AlxGa1−xN (x = 0.1875)/In0.125Al0.25Ga0.625N heterojunction, coherently strained to (0001)-oriented GaN by ML-HSE06 + SOC (remark: this method failed a lab check) -> conduction band offset of In0.125Al0.25Ga0.625N with respect to Al0.1875Ga0.8125N -0.30 eV
LiTa3O8(010)/HfS3(001) interface by ML-r²SCAN+rVV10 (remark: this method failed a lab check) -> work of interfacial separation 0.27 J m-2
Mn2Co3As in P-31m by ML-r2SCAN meta-GGA -> room-temperature resistivity 36.5 uOhm cm
BP in Pca21, No. 29 by ML-HSE06+D3 -> low-frequency dielectric constant 8.6
Ir3Nb4 in Cmcm, No. 63, (0 0 1) slab by ML-r2SCAN meta-GGA -> WF 4.42 eV
Hf5Nb7V7S36 in P1 by ML-r²SCAN+rVV10 -> rigidity modulus 30.1 GPa
Zn(IO3)2 in Pa-3 by ML-r2SCAN meta-GGA -> electron effective mass m* 1.28 mₑ
melt-quenched amorphous Hf–Sb–S (42 at.% Hf, 19 at.% Sb and 39 at.% S) by ML-r²SCAN+rVV10 (remark: a learned potential made the glass) -> gravimetric density 8.94 g/cc
ZrCoGeP in P4/nmm, (100) surface by ML-r2SCAN meta-GGA -> WF 4.32 eV
3C-SiC(100)–MgAu interface by ML-r²SCAN with HSE06 band edges (remark: this method failed a lab check) -> Schottky barrier height for electrons 0.48 eV
BrCl5Mn in C2/c, No. 15 by ML-r²SCAN+U+rVV10 -> predicted energy gap 0.13 eV
amorphous Zr47In27B26 oxide by ML-r²SCAN+rVV10 (remark: a learned potential made the glass) -> gravimetric density 5.19 g/cc
AgAlS2(101) covered by V2B3(010) by ML-r²SCAN+rVV10 with HSE06 band edges (remark: this method failed a lab check) -> Schottky barrier height for electrons 1.27 eV
ZnO(0001)–CaAg interface by ML-r2SCAN meta-GGA -> interface energy per unit area -2.39 J m-2
V2O5 in C2/c, (110) surface by ML-DFT (PBEsol) -> surface energy σ 0.48 J m-2
Hf3Rh2Ir in Cmmm, (131) surface by ML-r2SCAN meta-GGA -> WF 4.09 eV
AgMg3 in P-3c1, No. 165, (0001) slab by ML-r2SCAN meta-GGA -> WF 3.70 eV
As8B2BeSiTe6 in P-1, No. 2 by ML-r2SCAN meta-GGA -> average lattice thermal conductivity κL at 300 K without isotope scattering (Boltzmann transport equation, r2SCAN) 3.20 W/(m K)
Cu2Se3Si in C2/c, No. 15, Br_Se, in the growth limit that most favours this defect by ML-r²SCAN with HSE06 band edges (remark: further charges may be stable) -> formation energy with the Fermi level at midgap 1.28 eV
Fe11O16 in P-4m2, No. 115 by ML-r²SCAN+U+rVV10 -> formation energy per atom -1.62 eV/atom
BiClO2Pb in Pnma, No. 62 by ML-r²SCAN+rVV10 -> predicted energy gap 2.75 eV
a-W–Zr–B (90 at.% W, 6 at.% Zr and 4 at.% B) by ML-r2SCAN meta-GGA (remark: a learned potential made the glass; the modulus is about 15% above a fully relaxed glass's) -> Young's modulus 214 GPa
GeSb2Te4 in R3m, Pm on Sb's site, in the growth that favours it most by ML-r²SCAN+rVV10 with HSE06 band edges (remark: further charges may be stable) -> formation energy with the Fermi level at midgap 0.78 eV
YIrSc2 in Cmcm by ML-r2SCAN meta-GGA -> rigidity modulus 23.6 GPa